Surrogate-model predictions

crystal & system & theory & pairing energy (neutral defects, positive = bound) [eV] \\
\hline
4H-SiC & (Sb$_{Si}$ + Be$_{i}$) complex & ML-DFT-HSE06 & 0.27 \\